CaSc2HfO6 (R3), Mn on Hf's site
functional: ML-HSE06
remark: further charges may be stable
E(0/-) - E_VBM: 2.38 eV

ruthenium silicide RuSi (P2_13), point defect Al_Si
functional: ML-r²SCAN with HSE06 band edges
remark: further charges may be stable
E(0/-) - E_VBM: 0.00 eV

Na2Be2Cu2Ge2Se7O (P-1), point defect V_Be
functional: ML-r²SCAN+rVV10 with HSE06 band edges
remark: further charges may be stable
E(0/-) - E_VBM: 0.33 eV

InS2 (P21/c), Cl on S's site
functional: ML-HSE06
remark: further charges may be stable
E(0/-) - E_VBM: 1.37 eV

yttrium niobium oxide YNbO4 (C2/c), point defect W_Nb
functional: ML-HSE06
remark: further charges may be stable
E(0/-) - E_VBM: 4.69 eV

Li2SnTeSe2 (Cmc2_1), point defect V_Li
functional: ML-HSE06
remark: further charges may be stable
E(0/-) - E_VBM: 0.61 eV

magnesium molybdenum nitride Mg3MoN4 (Pmn2_1), point defect V_N
functional: ML-HSE06
remark: further charges may be stable
E(0/-) - E_VBM: 3.69 eV

lanthanum selenide LaSe2 (P2_1/c), point defect N_Se
functional: ML-HSE06
remark: further charges may be stable
E(0/-) - E_VBM: 0.03 eV

RaZnSi2O6 (C2/c), point defect V_Si
functional: ML-r²SCAN with HSE06 band edges
remark: further charges may be stable
E(0/-) - E_VBM: 2.33 eV

K2NaScBi2 (Ibam), Bi vacancy
functional: ML-DD-RSH-CAM
remark: further charges may be stable
E(0/-) - E_VBM: 1.78 eV

cadmium zinc manganese telluride CdZnMn2Te4 (I-42m), point defect H_i
functional: ML-HSE06
remark: further charges may be stable
E(0/-) - E_VBM: 1.14 eV

C10H12N2O4S (P-1), point defect F_O
functional: ML-r²SCAN with HSE06 band edges
remark: further charges may be stable
E(0/-) - E_VBM: 2.87 eV

Ru3Al2Si3 (P-1), Ru on Al's site
functional: ML-r²SCAN with HSE06 band edges
remark: further charges may be stable
E(0/-) - E_VBM: 0.12 eV

Mg2GeO4 (Pnma), point defect Al_Ge
functional: ML-r²SCAN with HSE06 band edges
remark: further charges may be stable
E(0/-) - E_VBM: 2.00 eV

Ba3Sb2O2(PO4)4 (P-1), point defect Ti_Sb
functional: ML-r²SCAN with HSE06 band edges
remark: further charges may be stable
E(0/-) - E_VBM: 1.69 eV

platinum sulfide PtS2 (R-3m), point defect H_i
functional: ML-HSE06
remark: further charges may be stable
E(0/-) - E_VBM: 1.63 eV

SrSiO3 (C2/c), point defect Li_Sr
functional: ML-HSE06
remark: further charges may be stable
E(0/-) - E_VBM: 0.90 eV

magnesium cadmium telluride Mg3CdTe4 (P-43m), point defect Ag_Cd
functional: ML-r²SCAN+rVV10 with HSE06 band edges
remark: further charges may be stable
E(0/-) - E_VBM: 0.73 eV

Na4GeO4 (P-1), point defect N_O
functional: ML-HSE06
remark: further charges may be stable
E(0/-) - E_VBM: 3.16 eV

magnesium zinc sulfide Mg3ZnS4 (P-43m), point defect N_S
functional: ML-HSE06
remark: further charges may be stable
E(0/-) - E_VBM: 1.13 eV

magnesium tantalum nitride Mg2TaN3 (C2/m), point defect Fe_Mg
functional: ML-HSE06
remark: further charges may be stable
E(0/-) - E_VBM: 2.30 eV

K6Ni2Ag4Pt3Se10 (P3), point defect Te_Se
functional: ML-HSE06
remark: further charges may be stable
E(0/-) - E_VBM: 1.49 eV

Cu2ZnSiS4 (Pc), point defect Li_Zn
functional: ML-r²SCAN with HSE06 band edges
remark: further charges may be stable
E(0/-) - E_VBM: 0.19 eV

TlBC4N4 (I41/a), N vacancy
functional: ML-HSE06
remark: further charges may be stable
E(0/-) - E_VBM: 4.27 eV

yttrium platinum antimonide YPtSb (F-43m), point defect Ge_Sb
functional: ML-HSE06
remark: further charges may be stable
E(0/-) - E_VBM: 0.00 eV

calcium bismuth vanadium oxide Ca2BiVO6 (Cmc2_1), point defect H_i
functional: ML-HSE06
remark: further charges may be stable
E(0/-) - E_VBM: 3.61 eV

Ag2Al2Te3S (C2), point defect V_Ag
functional: ML-r²SCAN+rVV10 with HSE06 band edges
remark: further charges may be stable
E(0/-) - E_VBM: 0.08 eV

ScRhO3 (Pnma), Rh on Sc's site
functional: ML-r²SCAN with HSE06 band edges
remark: further charges may be stable
E(0/-) - E_VBM: 1.94 eV

RbLaZnS3 (Cmcm), Cl on S's site
functional: ML-r²SCAN with HSE06 band edges
remark: further charges may be stable
E(0/-) - E_VBM: 3.24 eV

MgSnSb2 (I-42d), Nb on Sn's site
functional: ML-HSE06
remark: further charges may be stable
E(0/-) - E_VBM: 0.70 eV

gallium telluride Ga2Te3 (Cc), vanadium substituting for gallium
functional: ML-r²SCAN+rVV10 with HSE06 band edges
remark: further charges may be stable
E(0/-) - E_VBM: 0.88 eV

CsRbTi3Bi6O17 (Pmm2), point defect Bi_Ti
functional: ML-DD-RSH-CAM
remark: further charges may be stable
E(0/-) - E_VBM: 2.01 eV